# ML estimates for materials that may not exist (not first-principles results)

[ML-r2SCAN with HSE06's shift] glassy Al31.7Zr5.7Si3.3O46.8N12.5 (remark: a learned potential made the glass; this method failed a lab check): estimated Tauc gap = 4.47 eV